1. ScCu on Ge(001): ML-DFT-r2SCAN interfacial energy -1.00 J/m^2